Machine-learning estimates for known or invented materials.

Ta2SnO6 [Pnma, orthorhombic] by ML-HSE06 => high-frequency dielectric constant 5.1